compound; space group; method; bulk resistivity at room temperature [μΩ-cm]
trigonal titanium nickel carbide Ti4Ni2C3; P-3m1; ML-r2SCAN; 43.9
rhombohedral Na2HgBPt6Pb; R-3m; ML-r2SCAN; 27.2